Predictions of a model fitted to DFT for materials that may not exist (not simulated directly).

At the ML-DFT-r2SCAN level, a neutral O vacancy in BiPbTaO6 (space group Pna21) (O-rich) shows a formation energy of 1.67 eV.